Surrogate-model predictions

With surrogate HSE06, we obtain for a silver–sulfur defect pair (Ag_Si–S_C) in 3C-silicon carbide [F-43m, #216] a binding energy of the complex (neutral pair from neutral constituents, > 0 is attractive) of 4.76 eV.
Calculations on a manganese–silicon defect pair (Mn_Hf–Si_Hf) in hafnium oxide [Pca21, #29] with estimated HSE06 (remark: shallow levels aren't counted) yield a charge-state transition level (4+/3+) referenced to the VBM of 0.29 eV.